Please note that all values here are machine-learned estimates of the indicated method's results, not actual calculations or measurements. Some random noise has been added.

For rock-salt MgO with S at a site normally held by O sitting right next to one Cr atom in an interstitial position (remark: all defects neutral), ML-HSE06 gives the binding energy as 1.5 eV.
With the ML-HSE06 functional, the binding energy (cost of moving the two defects far apart, all species neutral) for the first-neighbour pair formed by Cu substituting for In and substitutional Bi on the O site in bixbyite In2O3 works out to 3.3 eV.
The ML-HSE06 functional places the pair binding strength (energy by which the neutral pair lies below its separate neutral constituents) for the nearest-neighbour pair of the Mo_i defect and Br on the O sublattice in SrTiO3 (I4/mcm) at 0.2 eV.
The ML-HSE06 result for the complex binding energy (sum of the two neutral formation energies minus that of the neutral pair) of Au at a site normally held by Cd immediately neighbouring one O atom in place of a host Te atom in CdTe (F-43m) is 0.2 eV.
For Mg occupying one W site directly beside Ag at an interstitial site in bulk 2H-WS2, we find the ML-HSE06 neutral complex binding energy to be about 1.8 eV.
With the ML-HSE06 functional, the pair binding energy (neutral charge states, negative if unbound) for Bi on the Mo sublattice and one P atom in place of a host Mo atom in adjacent positions in the monolayer MoTe2 lattice works out to 0.9 eV.
Our ML-HSE06 estimate of the pair binding strength (energy by which the neutral pair lies below its separate neutral constituents) for substitutional Ti on the C site directly beside one Na atom in an interstitial position in C (Fd-3m) is 2.86 eV.
